Machine-learning estimates, not calculations

* P63/mmc Tm(10-10) on I4/mmm Sr3Ti2O7(001): surrogate r2SCAN+rVV10 (remark: this method failed a lab check: work of separation) ideal work of separation 1.72 J/m²
* Cmcm Nb$_2$B$_3$(010)/Fm-3m LaTe(100): surrogate r2SCAN+rVV10 ideal work of separation 2.07 J/m²
* Pm-3n W(110) on P-6m2 WN(0001): surrogate r2SCAN+rVV10 ideal work of separation 6.62 J/m²
* Fm-3m Yb(110)/I4/mmm Sr$_2$TiO$_4$(001): surrogate r2SCAN+rVV10 (remark: this method failed a lab check: work of separation) ideal work of separation 0.94 J/m²
* Cmcm AgCuS(010) on Pa-3 PtP2(100): surrogate r2SCAN+rVV10 ideal work of separation 1.55 J/m²
* Fm-3m ThSe(100) on Pnnm PtGe2(110): surrogate r2SCAN+rVV10 ideal work of separation 1.88 J/m²
* Fm-3m Ca(111)/I4/mmm Pt$_2$Si(101): surrogate r2SCAN+rVV10 ideal work of separation 3.22 J/m²
* R-3m RbNdSe2(0001) on P-3m1 ZrS2(0001): surrogate r2SCAN+rVV10 ideal work of separation 0.42 J/m²
* Pm-3m Ti$_3$AlC(100)/Pnma Sb$_2$Se$_3$(100): surrogate r2SCAN+rVV10 (remark: this method failed a lab check: work of separation) ideal work of separation 2.07 J/m²
* P-3m1 TiS$_2$(0001)/Pnma SnS(100): surrogate r2SCAN+rVV10 ideal work of separation 0.49 J/m²
* Pm-3m SrTiO$_3$(110)/Pnma CaTiO$_3$(100): surrogate r2SCAN+rVV10 ideal work of separation 2.81 J/m²
* P6$_3$/mmc WB$_2$(10-12)/Fm-3m KCl(100): surrogate r2SCAN+rVV10 (remark: this method failed a lab check: work of separation) ideal work of separation 0.59 J/m²
* Pm-3n Nb3Sn(100) on Im-3m Li(110): surrogate r2SCAN+rVV10 ideal work of separation 1.81 J/m²
* Pm-3m NiAl(110)/P6$_3$/mmc InGaO$_3$(11-20): surrogate r2SCAN+rVV10 (remark: this method failed a lab check: work of separation) ideal work of separation 1.77 J/m²
* P6$_3$/mmc Re(0001)/R3m MoS$_2$(0001): surrogate r2SCAN+rVV10 (remark: this method failed a lab check: work of separation) ideal work of separation 1.55 J/m²
* Imm2 Cu$_2$SnTe$_3$(121)/Pmmn CuTe(001): surrogate r2SCAN+rVV10 ideal work of separation 0.28 J/m²